ML estimates for materials that may not exist (not calculations):

ML-HSE06+SOC run on In0.3125Al0.125Ga0.5625N/In0.125Ga0.875N heterostructure grown on AlN(0001) (remark: this method failed a lab check) finished: conduction band offset ΔE_c (positive if lower in In0.3125Al0.125Ga0.5625N) = 0.36 eV
ML-r2SCAN meta-GGA run on tetragonal Ge1 Pt3 [I-4, #82], interchange of one Ge atom and one Pt atom, charge: 0 finished: ΔE for site exchange of a nearby atom pair = 1.56 eV
ML-r2SCAN meta-GGA run on orthorhombic As4 K4 Li1 Mg1 Ni1 Ta1 [I222, #23] finished: bulk modulus = 28.3 GPa
ML-HSE06 hybrid DFT run on monoclinic Ge3 S1 Sc6 Se2 [C2/m, #12] finished: predicted E_gap = 0.00 eV
ML-r2SCAN meta-GGA run on Fe3Al on amorphous ZrO2 (remark: a learned potential made the glass) finished: rigid work of separation = 2.31 J/m2
ML-r²SCAN+rVV10 run on orthorhombic B1 Ir1 V1 Y4 [P2_12_12, #18] finished: E_form = -0.36 eV atom⁻¹
ML-r2SCAN meta-GGA run on monoclinic Cr1 Fe1 O8 Rb4(001) slab [P2_1/m, #11] finished: γ_surf = 0.24 J/m2
ML-r²SCAN+rVV10 with HSE06 band edges run on monoclinic Ag2 In2 S3 Se1 [C2, #5], substitutional gallium on the indium site, growth conditions most conducive to defect formation (remark: further charges may be stable) finished: formation energy for E_F in the middle of the band gap = 0.07 eV
ML-r2SCAN meta-GGA run on CdS(000-1) contacted by HfNi2Ga finished: interfacial energy = -0.47 J/m2
ML-r2SCAN meta-GGA run on orthorhombic Cd3 S1 Se2(011) slab [Imm2, #44] finished: IP = 6.05 eV
ML-HSE06 hybrid DFT run on Li2BeGeO4 [C2221], (110) surface, from the bulk band edges finished: IP = 7.66 eV
ML-r²SCAN+rVV10 run on monoclinic As1 Ge1 In2 K1 [P2/m, #10] finished: r2SCAN-BTE orientationally averaged lattice thermal conductivity at room temperature in the isotopically pure limit = 2.87 W/(m·K)
ML-r²SCAN+rVV10 with HSE06 band edges run on P-3m1 SrMg2Sb2(10-11) on Imma Zn2SnO4(010) [spinel (110)] finished: valence band offset ΔE_v (positive if lower in Zn2SnO4) = 2.55 eV
ML-HSE06 hybrid DFT run on monoclinic C8H10N2O2(110) slab [P2_1, #4], from the bulk band edges finished: IP = 6.47 eV
ML-r²SCAN+rVV10 run on bilayer CuTe2I (remark: this method failed a lab check) finished: work of adhesion = 0.301 J/m2
ML-r²SCAN with hybrid band edges run on Zr0.8Mg0.2O1.8 on monolayer MoS2 (remark: a learned potential made the glass; this method failed a lab check) finished: conduction band discontinuity (Zr0.8Mg0.2O1.8 relative to MoS2) = 2.27 eV